Predictions of a model fitted to DFT

GaSn2Sb (space group I-42d); ML-r²SCAN+rVV10; elastic constant C13 34 GPa
YAl2Fe3Ni7Pt5 (space group I4mm); ML-r2SCAN; elastic constant C13 155 GPa
Al₃InPt₄Y₂ (space group P4̄m2); ML-r2SCAN; elastic constant C13 122 GPa
CaMn5CrTe12 (space group P-1); ML-r²SCAN+rVV10; elastic constant C13 22 GPa
Ac7H14O6 (space group C2); ML-r²SCAN+rVV10; elastic constant C13 42 GPa
Ca₆As₂Se₃ (space group C2/m); ML-r²SCAN+rVV10; elastic constant C13 24 GPa
Rh₄Fe₂Sc (space group I4/mmm); ML-r2SCAN; elastic constant C13 154 GPa
Tb₄N₂Te₃ (space group Pnna); ML-r²SCAN+rVV10; elastic constant C13 36 GPa
V₂Mn₄O₉ (space group P3̄c1); ML-r²SCAN+U; elastic constant C13 109 GPa
Rh₅Y₄La (space group P4/mmm); ML-r2SCAN; elastic constant C13 87 GPa
Sr9Ti2Mn6GeO27 (space group P-3m1); ML-r²SCAN+U; elastic constant C13 98 GPa
MnTlTeO₆ (space group P312); ML-r2SCAN; elastic constant C13 61 GPa
ZnRh₃La₄ (space group Pmm2); ML-r2SCAN; elastic constant C13 55 GPa
La₄GePTe₂ (space group P6̄m2); ML-r²SCAN+rVV10; elastic constant C13 45 GPa
In₂Ag₃SbI₆ (space group P2₁/m); ML-r2SCAN; elastic constant C13 15 GPa
Co₄Zn₄O₁₁ (space group P4̄b2); ML-r²SCAN+U; elastic constant C13 149 GPa